Crystal  Functional  Remark  Static dielectric constant
(Zr₀.₆₉Si₀.₂₁Sn₀.₁)O₂ glass  ML-r2SCAN  a learned potential made the glass  17.2